Approximate values from a learned model for materials that may not exist

Ga and Si on each other's sites in Ta5SiGa2 (space group I4/mcm) (charge: 0) was studied in ML-r2SCAN, where its E_f (close antisite pair) equals 0.69 eV.

LaErAg2O2Te2 (space group P4mm) was studied in ML-r2SCAN, where its electron effective mass m* equals 0.46 m_0.

Within ML-r²SCAN+rVV10, a-Al2O3–GeO2–MgO (53.8 mol% Al2O3, 23.1 mol% GeO2, 23.1 mol% MgO) (remark: a learned potential made the glass) is found to have an E_form of -2.93 eV per atom.

the InxGa1−xP (x = 0.5625)–In0.9375Al0.0625As0.6875P0.3125 heterointerface, (001) orientation, at the in-plane lattice constant of In0.81Al0.19As was studied in ML-HSE06 with spin–orbit coupling (remark: this method failed a lab check), where its conduction-band edge of In0.9375Al0.0625As0.6875P0.3125 above that of In0.5625Ga0.4375P equals -0.32 eV.

Within ML-PBEsol with spin–orbit coupling, Np8TiRh3 (space group P4/nmm) is found to have an intrinsic resistivity at 300 K of 145 μΩ cm.

Within ML-r²SCAN+rVV10, the (010) surface of WO3 (space group Ama2) is found to have a specific surface energy of 0.74 J/m².

The (100) face of GeAs2N4 (space group Fd-3m, cubic) was studied in ML-RPBE, where its RPBE E_ad(HCOO) equals -0.68 eV.

Within ML-HSE06, CaLuTeFeO6 (space group Pc, monoclinic) is found to have an estimated energy band gap of 2.38 eV.